# Values estimated by a neural network

Crystal & Space group & Theory & Estimated bandgap energy [eV] \\
\hline
ordered FeTe0.5S2.5 & Cmcm & ML-r²SCAN+D4 & 0.0 \\
LaHf3N4 & R-3m & ML-DFT-r2SCAN & 0.0 \\
Y2UO6 & C2 & ML-r²SCAN+U & 2.2 \\
V13Pd3 & Amm2 & ML-DFT-r2SCAN & 0.0 \\
Co4Ga5Ge2 & P2/m & ML-DFT-r2SCAN & 0.0 \\
RaPdF6 & R-3m & ML-DFT-r2SCAN & 2.5 \\
Li3AgO8F8 & P2_1/c & ML-r²SCAN+rVV10 & 0.9 \\
AgZnIn10S16 & P-4m2 & ML-DFT-r2SCAN & 0.0 \\
Ca10Ag2P6Se2O29 & P-3 & ML-DFT-r2SCAN & 3.0 \\
Ge2GaBO4 & I-4 & ML-DFT-r2SCAN & 0.6 \\
Cu4Au2Al & Cmmm & ML-DFT-r2SCAN & 0.0 \\
AgBiTeSe & P3m1 & ML-r²SCAN+rVV10 & 0.8 \\